# Properties predicted by machine learning (not simulated directly)

We ran ML-r2SCAN on a Zr2Pd/4H-SiC(000-1) Schottky junction and found that its interfacial energy per unit area (γ_int) is 1.01 J/m2. We ran ML-r2SCAN on La3Mg6Al9Ga18Fe2Pd14 (R3, no. 146) and found that its shear modulus μ is 49 GPa. We ran ML-HSE06 on a neutral vacancy on the oxygen sublattice in YPO3 (Pnma, no. 62) (O-rich conditions) and found that its formation energy is 4.87 eV. We ran ML-r²SCAN with HSE06 band edges on praseodymium on the lanthanum site in lanthanum oxyorthosilicate (C2/c, no. 15) (in the growth regime where the defect forms most readily) (remark: further charges may be stable) and found that its defect formation energy at mid-gap is 0.05 eV. We ran ML-r²SCAN+rVV10 with HSE06 band edges on CsCuO(010) on top of ZnTe(110) and found that its valence band lineup (CsCuO measured from ZnTe) is 1.37 eV. When amorphous Si56Pb37Ni7 oxide is calculated with ML-r²SCAN+rVV10 (remark: a learned potential made the glass), the Young's modulus of elasticity is 45.3 GPa. When the junction between In0.6875Al0.3125As0.6875Sb0.3125 and Ga0.3125Al0.6875Sb, pseudomorphic on CdSe(001) is calculated with ML-HSE06 + spin-orbit coupling (remark: this method failed a lab check), the conduction band lineup (Al0.6875Ga0.3125Sb measured from In0.6875Al0.3125As0.6875Sb0.3125) is 0.87 eV. When Ba5TeSe4 (P42/mcm) (at 300 K) is calculated with ML-r²SCAN+rVV10, the lattice contribution to thermal conductivity in the isotopically pure limit is 4.9 W m⁻¹ K⁻¹. We ran ML-r²SCAN+rVV10 on HfO2(010) (Pbca) grown on CdZnTe2(100) [zincblende (110)] (remark: this method failed a lab check) and found that its work per unit area to separate the interface into two free surfaces is 0.68 J/m2. When a Nb3Sb/CdZnTe2(001) Schottky junction is calculated with ML-r2SCAN, the interfacial energy per unit area (γ_int) is 0.92 J/m2. We ran ML-r2SCAN on the Mo impurity in HCP Co at T = 750 K and found that its intergranular segregation free energy is -0.25 eV. We ran ML-HSE06 on SrCaSi7O16 (P-1, no. 2) and found that its predicted electronic band gap is 6.54 eV.